Estimated by a model fitted to DFT

| Crystal | Case | Theory | Remark | Result |
|---|---|---|---|---|
| 4H-SiC | N in place of one Si atom next to an extra, interstitial H atom | ML-estimated HSE06 | shallow levels aren't counted | +2/+1 level relative to the VBM 1.01 eV |
| ZB InP | Ga_P-Cr_i complex | ML-predicted HSE06 | shallow levels aren't counted | (+2/+1) level measured from the valence band maximum 0.27 eV |